{"compound": "Ca3Al2Sn3", "space_group": "Pnma", "method": "ML-r2SCAN", "ħω_p [eV]": 1.15}
{"compound": "CdS3O9", "space_group": "Cc", "method": "ML-r2SCAN+U", "remark": "without LO-TO splitting", "ω_max(Γ) [cm-1]": 1351}
{"compound": "Hf2TiAu", "space_group": "P4/mmm", "method": "ML-r2SCAN", "incompressibility [GPa]": 129}
{"compound": "a-Al0.38Si0.28Sr0.2Hf0.14O0.91N0.47", "method": "ML-r2SCAN+rVV10", "remark": "a learned potential made the glass", "E_form [eV atom⁻¹]": -2.57}
{"compound": "Rb2NiTeO6", "space_group": "P-3m1", "method": "ML-r2SCAN", "remark": "without LO-TO splitting", "ω_max(Γ) [cm-1]": 709}
{"compound": "Fdd2 Au2O3(110) on Pm-3m LaAlO3(110), fit 2", "method": "ML-r2SCAN+rVV10", "remark": "this method failed a lab check", "separation work [J/m²]": 2.27}
{"compound": "Ga4Zn", "space_group": "I4/m", "method": "ML-r2SCAN, quasi-harmonic to first order", "r2SCAN-calculated average linear thermal expansivity at T = 300 K [ppm/°C]": 25.8}
{"compound": "a-S42Se38Mg20", "method": "ML-r2SCAN+rVV10", "remark": "a learned potential made the glass", "density (d) [g/cm^3]": 3.16}